Approximate values from a learned model for known or invented materials (not calculations).

We ran ML-DD-RSH-CAM on substitutional I on the O site (I_O) in PdSeO3 in C2/m (remark: further charges may be stable) and found that its E(+/0) - E_VBM is 2.16 eV.

When In3Ti2N5 in R-3m is calculated with ML-r²SCAN, the formation energy from the elements is -0.65 eV per atom.

We ran ML-r²SCAN+rVV10 with HSE06 band edges on a CsCl-type SmRh(110) contact on rock-salt LiI(110) (remark: this method failed a lab check; 4f levels left out) and found that its Schottky barrier to the conduction band is 1.76 eV.

We ran ML-RPBE on the (010) surface of MnAlGe in Cm and found that its E_ads(O) from RPBE is -0.91 eV.

We ran ML-r²SCAN on an amorphous SiO2/HfO2 gate stack with 3.6×10¹⁴ cations/cm² in its TaO_x dipole layer (remark: a learned potential made the glass; this method failed a lab check; the HfO2 is largely crystalline) and found that its threshold voltage shift is -0.220 V.

When Al on Be's site in BeSe in F-43m (in the growth that favours it most) is calculated with ML-r²SCAN with HSE06 band edges (remark: further charges may be stable), the defect formation energy with EF halfway between the VBM and CBM is 0.35 eV.

When amorphous HfO2-Ta2O5 (molar ratio 77.3:22.7) is calculated with ML-r²SCAN with HSE06's shift (remark: a learned potential made the glass; this method failed a lab check), the estimated Tauc gap is 4.90 eV.

When CdPb2O2(PO4)2 in P21/c is calculated with ML-r²SCAN+U, the incompressibility is 92 GPa.

We ran ML-HSE06+SOC on the interface of MgS with ZnS on a (001) ZnS0.3125Se0.6875 substrate (remark: this method failed a lab check) and found that its CBO (ZnS − MgS) is -0.43 eV.

When Na2ZrSi2O7 in P-1 is calculated with ML-r²SCAN+U, the estimated band gap is 5.32 eV.

When O-terminated diamond(111) contacted by MoSi2 is calculated with ML-r²SCAN, the interfacial energy γ is -4.36 J/m2.

We ran ML-HSE on Rb2Lu5Nb3O16 in P21/c and found that its high-frequency dielectric constant ε∞ is 3.75.

We ran ML-r²SCAN+rVV10 with HSE06 band edges on cubic BaO(100) on an orthorhombic BaZnOS(010) substrate and found that its VBO (BaO − BaZnOS) is 1.58 eV.

We ran ML-r²SCAN on amorphous Ni65Ta16Zr9P10 (remark: a learned potential made the glass) and found that its density (d) is 10.19 g/cm³.

We ran ML-r²SCAN with HSE06 band edges on substitutional Mg on the Al site (Mg_Al) in α-Li5AlO4 (remark: further charges may be stable) and found that its E(0/-) - E_VBM is 2.15 eV.

We ran ML-HSE on a Br-on-O antisite defect (Br_O) in AcTa2BrO6 in P2/c (remark: further charges may be stable) and found that its E(+/0) - E_VBM is 3.50 eV.

When the Mg–Fe antisite pair in Mg7Sc2Fe7Se15S2 in C2/c (charge: 0) is calculated with ML-r²SCAN+rVV10, the formation energy of a close antisite pair is 0.00 eV.

We ran ML-r²SCAN on Ca2CdN2 in I4/mmm and found that its shear modulus G is 45.8 GPa.

We ran ML-r²SCAN on a neutral Pt vacancy in YPt2P in P6222 (Pt-rich) and found that its formation energy E_f is 1.37 eV.

When single-layer BiOBr supported on Os(0001) is calculated with ML-r²SCAN+rVV10, the unrelaxed work of separation W_sep is 0.50 J/m2.

When AgCuReCl6 in R3 is calculated with ML-r²SCAN+rVV10, the valence-band hole effective mass is 5.4 m0.

We ran ML-r²SCAN on largely disordered Zr3Pb on amorphous HfO2 (remark: a learned potential made the glass) and found that its unrelaxed work of separation is 3.18 J/m2.

We ran ML-r²SCAN+rVV10 on TlAg3BiF7 in R3m and found that its formation energy from the elements is -1.74 eV per atom.

We ran ML-HSE on RbRe2O4F7 in P2/c and found that its high-frequency dielectric constant ε∞ is 2.49.